Surrogate-model predictions

According to estimated HSE06, a complex of the Mn interstitial and a single O vacancy at nearest-neighbour separation in polar orthorhombic HfO2 (remark: shallow levels aren't counted) has a transition level above valence band (-2/-3) of 5.43 eV.
At the surrogate HSE06 level, a C atom at an interstitial site paired with an extra, interstitial Cl atom in silicon (remark: shallow levels aren't counted) shows a transition level above valence band (+1/0) of 0.46 eV.
At the ML-predicted HSE06 level, Se substituting for O as a nearest neighbour of La on the Al sublattice in alpha-Al2O3 [R-3c] (remark: shallow levels aren't counted) shows a thermodynamic +1/0 level above the valence band of 2.29 eV.
At the estimated HSE06 level, the 1NN complex of the Mg-on-Zr substitution with the In-on-Zr substitution in monoclinic ZrO2 [P21/c] (remark: shallow levels aren't counted) shows a E(+1/0) − E_VBM of 0.57 eV.
At the ML-HSE06 level, Mn on Si's site next to Sn on C's site in 4H-SiC [P63mc] (remark: shallow levels aren't counted) shows a E(+1/0) − E_VBM of 1.3 eV.
At the ML-predicted HSE06 level, an O atom at an interstitial site beside Se replacing an O atom in α-quartz SiO2 (remark: shallow levels aren't counted) shows a +2/+1 level, VBM-referenced of 0.84 eV.